Predictions of a model fitted to DFT for possibly hypothetical materials:

[ML-r2SCAN] BaZnGa2Si [Imm2]: smallest principal value of unscreened ħω_p = 2.53 eV
[ML-r2SCAN] orthorhombic lanthanum bismuth arsenide (La4BiAs2) [Cmcm, orthorhombic]: smallest principal value of unscreened ħω_p = 1.20 eV
[ML-r2SCAN] Sc2AgSb3 [P-4m2]: smallest principal value of unscreened ħω_p = 2.67 eV
[ML-r2SCAN] rhombohedral La-Mg-Ag compound LaMgAg2 [R-3m, rhombohedral]: smallest principal value of unscreened ħω_p = 3.77 eV
[ML-r2SCAN] hexagonal TeAg2Al [P-62m, hexagonal]: smallest principal value of unscreened ħω_p = 3.11 eV
[ML-r2SCAN] Sc4AuGa3 [Pm]: smallest principal value of unscreened ħω_p = 1.99 eV
[ML-r2SCAN] tetragonal Ca-Mg-Mn compound CaMg2Mn2 [I4/mmm, tetragonal]: smallest principal value of unscreened ħω_p = 3.12 eV
[ML-r2SCAN] monoclinic zirconium zinc silver germanide (Zr4Zn3Ag2Ge3) [Cm, monoclinic]: smallest principal value of unscreened ħω_p = 2.07 eV
[ML-r2SCAN] tetragonal W-Ru-In compound WRu5In2 [P-4m2, tetragonal]: smallest principal value of unscreened ħω_p = 2.64 eV
[ML-r2SCAN] orthorhombic Y-Pt-Ga compound Y3Pt3Ga2 [Cmcm, orthorhombic]: smallest principal value of unscreened ħω_p = 2.21 eV
[ML-r2SCAN] Cr3Co14Pd [I4/mmm]: smallest principal value of unscreened ħω_p = 3.37 eV
[ML-r2SCAN] orthorhombic Ba-La-Au compound BaLaAu10 [Pmmm, orthorhombic]: smallest principal value of unscreened ħω_p = 3.59 eV
[ML-r2SCAN] Ni6Zn2Tl [R3m]: smallest principal value of unscreened ħω_p = 3.64 eV
[ML-r2SCAN] orthorhombic calcium nickel platinum boride (Ca2Ni4PtB4) [Fmmm, orthorhombic]: smallest principal value of unscreened ħω_p = 2.37 eV
[ML-r2SCAN] rhombohedral Mg-Ta-Sn-Ru compound Mg3Ta2Sn7Ru18 [R-3m, rhombohedral]: smallest principal value of unscreened ħω_p = 2.00 eV
[ML-r2SCAN] tetragonal La-Zn-Ga compound La3ZnGa2 [P4/mmm, tetragonal]: smallest principal value of unscreened ħω_p = 3.00 eV